compound; method; remark; interfacial work of separation [J/m2]
two-layer MnTe; ML-r2SCAN+rVV10; this method failed a lab check; 0.318
bilayer NaSnAsO3F(OH); ML-r2SCAN+rVV10; this method failed a lab check; 0.538
two-layer Li2Hf(OH)6; ML-r2SCAN+rVV10; this method failed a lab check; 0.504
bilayer CdIn2Se4; ML-r2SCAN+rVV10; this method failed a lab check; 0.307
two-layer Ti2PTe2; ML-r2SCAN+rVV10; this method failed a lab check; 0.371
bilayer AgIO3; ML-r2SCAN+rVV10; this method failed a lab check; 0.739
two-layer GaO2; ML-r2SCAN+rVV10; this method failed a lab check; 0.461
two-layer Mn(OH)2; ML-r2SCAN+rVV10; this method failed a lab check; 0.568
two-layer CrCl(OH)2; ML-r2SCAN+rVV10; this method failed a lab check; 0.644
two-layer AlO(OH); ML-r2SCAN+rVV10; this method failed a lab check; 0.931
two-layer Ta2AgS4; ML-r2SCAN+rVV10; this method failed a lab check; 0.404
bilayer FeTe; ML-r2SCAN+rVV10; this method failed a lab check; 0.324
bilayer TiSbCl; ML-r2SCAN+rVV10; this method failed a lab check; 0.294
two-layer NiGe2; ML-r2SCAN+rVV10; this method failed a lab check; 0.439
bilayer V2O5; ML-r2SCAN+rVV10; this method failed a lab check; 0.435
bilayer 1T-Nb2CS2; ML-r2SCAN+rVV10; this method failed a lab check; 0.393
bilayer NbReSe4; ML-r2SCAN+rVV10; this method failed a lab check; 0.354
two-layer Cu3S2O6Cl2; ML-r2SCAN+rVV10; this method failed a lab check; 0.252
two-layer BaSnF4; ML-r2SCAN+rVV10; this method failed a lab check; 0.322
two-layer BiHI2; ML-r2SCAN+rVV10; this method failed a lab check; 0.212
bilayer LuOBr; ML-r2SCAN+rVV10; this method failed a lab check; 0.272
two-layer (TeO)2SO4; ML-r2SCAN+rVV10; this method failed a lab check; 0.362
bilayer SrCl2O4; ML-r2SCAN+rVV10; this method failed a lab check; 0.317
two-layer Mg(OH)2; ML-r2SCAN+rVV10; this method failed a lab check; 0.553